Neural-network predictions:

AgHg2AlS4(0001) (P3_121, no. 152) was studied in ML-r2SCAN meta-GGA, where its E_vac − E_VBM equals 5.83 eV.
Within ML-r2SCAN+rVV10, amorphous Sn60Si8Te20Se12 (remark: a learned potential made the glass) is found to have a modulus of elasticity of 33.8 GPa.